Estimates from a network trained on simulations for materials that may not exist

Crystal, Space group, Case, Theory, Remark, Result
amorphous Al53Li44Si3 oxide, -, -, ML-r2SCAN+rVV10, a learned potential made the glass, elastic modulus 106 GPa
HfN (100) on SrMg2Bi2 (0001), -, -, ML-r2SCAN+rVV10 with HSE06 band edges, this method failed a lab check, electron barrier height 0.1 eV
Ba2V4ZnCdO14, Pnma, at 300 K, ML-DFT (r2SCAN), -, isotopically pure lattice thermal conductivity 1.1 W/m·K
F in Al at 650 K, -, -, ML-DFT (r2SCAN), -, free energy of solute segregation to grain boundaries -0.7 eV
La4NbAs3S14, "P3m1, No. 156", -, ML-hybrid DFT (HSE06), -, predicted bandgap energy 1.4 eV
RbLiLa2GeBr4, "R-3, No. 148", -, ML-r2SCAN+rVV10, -, shear elastic modulus 11 GPa
Br solute in Cu at 550 K, -, -, ML-DFT (r2SCAN), -, free energy of solute segregation to grain boundaries -1.1 eV
K6Co3H2O7, "P21/c, No. 14", -, ML-DFT (r2SCAN), without LO-TO splitting, top zone-centre optical mode 2277 cm^-1
FeNbO4, "P2/c, No. 13", calculated at 300 K, ML-DFT (r2SCAN), -, isotopically pure lattice thermal conductivity 8 W/m·K
Y2CuInS4, "Cmcm, No. 63", -, ML-DFT (r2SCAN), -, predicted bandgap energy 0.9 eV
"crystalline IrBaN2/a-Al2O3, with 2 interfacial O atoms per nm²", -, -, ML-DFT (r2SCAN), a learned potential made the glass; this method failed a lab check, effective work function 3.9 eV
"Al0.1875Ga0.8125P–In0.3125Al0.625Ga0.0625P heterointerface, strained to Al0.1875Ga0.8125P (110)", -, -, ML-HSE06 with spin–orbit coupling, this method failed a lab check, conduction band offset of In0.3125Al0.625Ga0.0625P with respect to Al0.1875Ga0.8125P -0.5 eV